Estimates, from a fitted model

# ML-estimated elastic constant C11 [gigapascals]; ML-estimated bulk modulus K [GPa]; ML-estimated average volume per atom [Å³ per atom]; ML-estimated Debye temperature θ_D [K]; ML-estimated melting point [K]
YCd3P3 | 120 64 23 286 1300
Y3Ge | 100 57 27 277 1900
Sb12Si4Rh | 120 63 25 261 950
La2In6Cd3Zn6 | 100 64 22 243 980
Cs2Ce3S9 | 73 34.6 28 209 1300
LiCdF3 | 130 69 11.7 361 1100
MgH1.96F0.04 | 80 53 10.0 705 980
As10Cd4RbRe3 | 100 55 23 203 1200
TeBr4 | 15 10.4 35 113 450
K0.1Cs0.9NiCl3 | 36 21.7 26 184 990
Hg3Sb4Pt6 | 190 136 19.9 192 1100
Fm-3m Ag0.99Ni0.01 | 120 104 16.9 226 1200
V0.8S0.2 | 260 188 13.3 467 1900
Ti3Be3Si8 | 260 125 13.4 689 1500
Cs3Ca3Cl2F15 | 35 20.5 18.5 201 670
B2Ni2HC | 290 190 7.7 565 1300
V5Te4 | 80 55 20 256 1600
SrMgC2O6 | 190 83 11.3 492 1300
Mn5GeB2 | 290 157 10.6 537 1600
Dy1.9Lu0.1Ti2O7 | 350 202 11.8 522 2100
EuAg2SeS | 90 55 23 187 1300
SSb2Sr4 | 90 39.5 33 232 1700
NaK3Y4O8 | 200 84 15.5 461 2100
I-4 AlAsS4 | 40 20.1 24 249 950